Estimated by a model fitted to DFT

compound & theory & remark & work of separation [J/m²] \\
\hline
ilmenite-type CaSnO₃(011̄2) deposited on tetragonal InPS₄(100) & surrogate r²SCAN+rVV10 & - & 0.37 \\
cubic TiIr₃(110) deposited on cubic ZnAl₂O₄(110) & surrogate r²SCAN+rVV10 & this method failed a lab check: work of separation & 2.3 \\